Estimated by a model fitted to DFT

Calculations on Pm-3m YMg(111) on Cmcm KCuO2(110) with ML-estimated r2SCAN+rVV10 (remark: this method failed a lab check: work of separation) yield a W_sep of 3.92 J m⁻².
With ML-estimated r2SCAN+rVV10, we obtain for TiB₂ (0001) deposited on Mg (0001) a W_sep of 3.8 J m⁻².
Calculations on I4/mcm Cr5B3(101) on Pm-3m MgAg(110) with ML-estimated r2SCAN+rVV10 yield a W_sep of 2.92 J m⁻².
Calculations on Fd-3m MgAl2O4(100) on F-43m LiAlSi(100) with ML-estimated r2SCAN+rVV10 yield a W_sep of 2.65 J m⁻².
Calculations on Immm Na2PtO2(011) on C2/m MgV2O6(001) with ML-estimated r2SCAN+rVV10 yield a W_sep of 0.87 J m⁻².
With ML-estimated r2SCAN+rVV10, we obtain for P42/mnm V8N(110) on F-43m LuNiSb(110) (remark: this method failed a lab check: work of separation) a W_sep of 2.95 J m⁻².
With ML-estimated r2SCAN+rVV10, we obtain for Pt3Sn(111) on Ti-ended Ti2SnC(0001) (211 MAX structure) (remark: this method has passed no lab check, and failed one on pairs that react) a W_sep of 4.87 J m⁻².
With ML-estimated r2SCAN+rVV10, we obtain for TiW (110) [bcc (110)] deposited on InTe (110) a W_sep of 2.57 J m⁻².